Estimated by a model fitted to DFT

Fm-3m DyH2(111) on P63/mmc Re(0001) was studied in estimated r²SCAN+rVV10, where its work of separation equals 2.92 J/m². Within estimated r²SCAN+rVV10, In(101) on top of YB2(10−11) (remark: this method has passed no lab check, and failed one on pairs that react) is found to have a work of separation of 1.87 J/m². Cu(110) on Mo5Si3(110) was studied in estimated r²SCAN+rVV10, where its work of separation equals 4.08 J/m². Ir(001) on top of NbO(110) was studied in estimated r²SCAN+rVV10 (remark: this method has passed no lab check, and failed one on pairs that react), where its work of separation equals 4.2 J/m². Pm-3m AuZn(110) on P6/mmm NbAu2(10-11) was studied in estimated r²SCAN+rVV10, where its work of separation equals 2.97 J/m². Within estimated r²SCAN+rVV10, I-43d Y2C3(110) on Pnma SrHfO3(001) (remark: this method failed a lab check: work of separation) is found to have a work of separation of 1.76 J/m². Within estimated r²SCAN+rVV10, PdAs2(111) on Nb2GaC(0001) is found to have a work of separation of 3.91 J/m². Within estimated r²SCAN+rVV10, GaAs(111)A on hexagonal ZnS(0001)A is found to have a work of separation of 1.07 J/m². Within estimated r²SCAN+rVV10, AgMg(110) on B-ended ScB2(11−21) (aluminium diboride structure) (remark: this method has passed no lab check, and failed one on pairs that react) is found to have a work of separation of 2.45 J/m². Within estimated r²SCAN+rVV10, Zn(0001) on TiO2-ended BaTiO3(001) (cubic perovskite structure) (remark: this method failed a lab check: a work of adhesion's change between two substrates) is found to have a work of separation of 0.81 J/m². Within estimated r²SCAN+rVV10, P21/m TaS3(10-1) on Pnnm Ti2Se(100) is found to have a work of separation of 3.46 J/m². Within estimated r²SCAN+rVV10, ErMg(100) on hexagonal GaN(10-10) (remark: this method failed a lab check: work of separation) is found to have a work of separation of 3.03 J/m².